Within ML-r2SCAN meta-GGA, intermetallic La3Mg4Pt4 in #71 is found to have a volume-normalised absorption cross-section of a small spherical particle in water over 700–1350 nm of 5.19 μm²/μm³.
the yttrium platinum germanide YPt4Ge6 in #121 was studied in ML-r2SCAN meta-GGA, where its volume-normalised absorption cross-section of a small spherical particle in water over 700–1350 nm equals 5.75 μm²/μm³.
intermetallic Ca2Mg17 in #166 was studied in ML-r2SCAN meta-GGA, where its volume-normalised absorption cross-section of a small spherical particle in water over 700–1350 nm equals 2.19 μm²/μm³.
intermetallic Y2HfCu4Cr4 in #71 was studied in ML-r2SCAN meta-GGA, where its volume-normalised absorption cross-section of a small spherical particle in water over 700–1350 nm equals 4.98 μm²/μm³.
the zirconium indium sulfide Zr3InS in #146 was studied in ML-r²SCAN+rVV10, where its volume-normalised absorption cross-section of a small spherical particle in water over 700–1350 nm equals 5.09 μm²/μm³.
Within ML-r2SCAN meta-GGA, intermetallic YNi2In2 in #129 is found to have a volume-normalised absorption cross-section of a small spherical particle in water over 700–1350 nm of 6.22 μm²/μm³.
CeGdNi4B8Rh4 in P4/mmm was studied in ML-r2SCAN meta-GGA, where its volume-normalised absorption cross-section of a small spherical particle in water over 700–1350 nm equals 5.32 μm²/μm³.
intermetallic Sr5Pd2PtAu4 in #2 was studied in ML-r2SCAN meta-GGA, where its volume-normalised absorption cross-section of a small spherical particle in water over 700–1350 nm equals 9.0 μm²/μm³.